Estimates for ideal, clean interfaces

| formula | method | remark | interface separation energy [J/m²] |
|---|---|---|---|
| C2/m Ni3Sn4(100) on Fm-3m TiC(100) | surrogate r2SCAN+rVV10 | - | 2.3 |
| Nb4N5 (001)/BaHBr (001) stack | surrogate r2SCAN+rVV10 | this method failed a lab check: work of separation | 0.51 |
| Li (110)/Ca3BiN (110) stack | surrogate r2SCAN+rVV10 | this method failed a lab check: work of separation | 1.08 |
| Y2C3 (100)/PbBrF (001) stack | surrogate r2SCAN+rVV10 | this method failed a lab check: work of separation | 1.07 |
| Ge (110)/Cu2S (100) stack | surrogate r2SCAN+rVV10 | - | 1.16 |
| Ta2N (10-10)/tetragonal HfO2 (001) stack | surrogate r2SCAN+rVV10 | this method failed a lab check: work of separation | 3.13 |
| MoC (10-10)/As2Te3 (100) stack | surrogate r2SCAN+rVV10 | this method failed a lab check: work of separation | 0.72 |
| YNi2 (111)/Li2CeP2 (0001) stack | surrogate r2SCAN+rVV10 | this method failed a lab check: work of separation | 1.86 |
| Im-3m Nb(110) on Ccce AuSn4(110) | surrogate r2SCAN+rVV10 | - | 2.79 |
| YTaO4 (010)/Bi2Te3 (0001) stack | surrogate r2SCAN+rVV10 | - | 0.27 |
| Cu (111)/RuO2 (110) stack | surrogate r2SCAN+rVV10 | - | 1.96 |
| Ti3InN (100)/HfB2 (0001) stack | surrogate r2SCAN+rVV10 | - | 4.76 |
| Zr3Te (101)/Ta4AlC3 (0001) stack | surrogate r2SCAN+rVV10 | - | 3.32 |
| Zr5Si3 (10-10)/Zr2InN (0001) stack | surrogate r2SCAN+rVV10 | - | 3.92 |
| Fm-3m ScB12(110) on Cmcm ScGe(001) | surrogate r2SCAN+rVV10 | - | 2.83 |
| R-3m PdCoO2(01-12) on Fm-3m PaAs(100) | surrogate r2SCAN+rVV10 | - | 2.65 |